Wherever a method is named below, the value is a machine-learned estimate of what it would give, not a calculation or measurement. Some random noise has been added.

Turning to a single chlorine interstitial at the Si(110) face beneath a layer of Ti3Cu4 (relaxed from COD 1525233) (remark: an idealized interface), the estimated r2SCAN best-site segregation energy (interface minus semiconductor interior) amounts to about -4.2 eV.
For an interface between VGe2 (CrSi2 type) and Si(001) containing bismuth on a host lattice site (remark: an idealized interface), estimated r2SCAN gives the minimum segregation energy (interface minus semiconductor interior, at the most favourable site) as -1.3 eV.
With exchange and correlation described by estimated r2SCAN, the interfacial segregation energy for the YPd3/Si(001) heterointerface hosting one carbon atom in an interstitial position (remark: an idealized interface) is about -2.2 eV.
Q: What is the estimated r2SCAN segregation energy per atom (most stable interface position minus a position inside the semiconductor) for the sulfur-on-Si substitution in the interfacial region of CaBi2/Si(001) (remark: an idealized interface)? A: -2.8 eV.
The estimated r2SCAN data give the best-site segregation energy for an interface between TiSi and SiGe(001) containing the phosphorus-on-Si substitution (remark: an idealized interface) as about -1.50 eV.
For gallium substituting for Ge at the CoSi2 (fluorite type)/Ge(001) interface (remark: an idealized interface), estimated r2SCAN gives the segregation energy (energy change on moving the dopant from inside the semiconductor to its most stable interface site) as -0.3 eV.
Note on interstitial platinum sitting between the NbH2 film and the Si(110) surface (remark: an idealized interface): dopant segregation energy (best interface site relative to the semiconductor interior, negative if the interface is preferred) with estimated r2SCAN is about -2.62 eV.
Question: For the Ag_i defect where Y5Si3 meets Ge(001) (remark: an idealized interface), what is the minimum segregation energy (interface minus semiconductor interior, at the most favourable site) in estimated r2SCAN? Answer: about -3.40 eV.
Note on a single lithium interstitial at the boundary between Si(110) and a film of TaC (rock salt) (remark: an idealized interface): dopant segregation energy (best interface site relative to the semiconductor interior, negative if the interface is preferred) with estimated r2SCAN is -0.88 eV.
The best-site segregation energy for one zirconium atom in an interstitial position at the interface of Gd on Si(001) (remark: an idealized interface), according to estimated r2SCAN, is -1.68 eV.
In the case of an interface between Ca (fcc) and SiGe(110) containing the S_i defect (remark: an idealized interface), the segregation energy (energy change on moving the dopant from inside the semiconductor to its most stable interface site) from estimated r2SCAN is about -5.3 eV.
As for nickel at an interstitial site at the buried interface of Zr5Ge3-covered Si(110) (remark: an idealized interface), the segregation energy with estimated r2SCAN comes out at -1.8 eV.
Our estimated r2SCAN estimate of the segregation energy (final minus initial energy as the dopant leaves the semiconductor interior for the best interface site) for one nitrogen atom in an interstitial position at the plane of contact between NbGe2 and Ge(110) (remark: an idealized interface) is -1.7 eV.
Here the segregation energy (dopant energy at the best interface site minus that inside the semiconductor) for indium occupying one Ge site at the interface that Ge(110) forms with TiSi (remark: an idealized interface) is given by estimated r2SCAN as -1.0 eV.
The interfacial segregation energy for interstitial chlorine at an interface site in the amorphous HfTiO4/Si(001) stack (remark: an idealized interface; a learned potential made the glass), according to estimated r2SCAN, is -2.4 eV.
Result for a single ruthenium interstitial at the CuAl2/Ge(110) interface (remark: an idealized interface), estimated r2SCAN level, solute segregation energy (energy with the dopant at its preferred interface site less that with it in the semiconductor): -4.0 eV.
The table lists the estimated r2SCAN energy of segregation (dopant at the optimal interface site minus dopant in the semiconductor) for Cr3Ge on SiGe(001) with one beryllium atom in place of a host Si atom at the interface (remark: an idealized interface) as about -1.41 eV.
As for zinc on the Si sublattice at the boundary between Si(001) and a film of YH2 (remark: an idealized interface), the segregation energy with estimated r2SCAN comes out at -1.3 eV.
